Machine-learning estimates, not calculations

| formula | theory | remark | work of separation [J/m²] |
|---|---|---|---|
| hexagonal Tc (0001) grown on cubic GaAs (110) | surrogate r²SCAN+rVV10 | this method failed a lab check: work of separation | 2.32 |
| cubic AcH2 (110) grown on cubic VN (100) | surrogate r²SCAN+rVV10 | - | 1.45 |
| hexagonal ZrTe (10-11) grown on cubic NiMnSb (111) | surrogate r²SCAN+rVV10 | - | 2.57 |
| Fm-3m HoTe(100) on Imma Zn2SnO4(001) [spinel (100)] | surrogate r²SCAN+rVV10 | this method failed a lab check: work of separation | 2 |
| Pm-3m TbMg(111) on C2/m Nb6C5(021) | surrogate r²SCAN+rVV10 | - | 3.06 |
| cubic HoS (100) grown on cubic Ag (100) | surrogate r²SCAN+rVV10 | - | 1.41 |
| P63/mmc PtSn(10-11) on Im-3m W(100) | surrogate r²SCAN+rVV10 | - | 4.35 |
| hexagonal MoN (10-10) grown on cubic AlAs (110) | surrogate r²SCAN+rVV10 | this method failed a lab check: work of separation | 2.34 |
| P-3m1 Ag2F(01-11) on Pm-3m MgPd(110) | surrogate r²SCAN+rVV10 | - | 2.14 |
| tetragonal Pd4S (100) grown on hexagonal Re (10-11) | surrogate r²SCAN+rVV10 | - | 5.08 |
| Pbcn W2C(010) on R-3c InBO3(10-11) | surrogate r²SCAN+rVV10 | this method failed a lab check: work of separation | 2.48 |
| cubic BAs (110) grown on orthorhombic NdScO3 (001) | surrogate r²SCAN+rVV10 | - | 1.72 |
| hexagonal Co (10-10) grown on trigonal BiPO4 (10-10) | surrogate r²SCAN+rVV10 | this method failed a lab check: work of separation | 1.06 |
| cubic Ag2O (110) grown on orthorhombic InS (100) | surrogate r²SCAN+rVV10 | - | 0.83 |
| P63/mmc Ti(10-11) on Im-3m W(100) | surrogate r²SCAN+rVV10 | - | 6.06 |
| NiAl(110) on LiTaO3(10−10) (lithium niobate structure) | surrogate r²SCAN+rVV10 | this method failed a lab check: a work of adhesion's change between two substrates | 1.02 |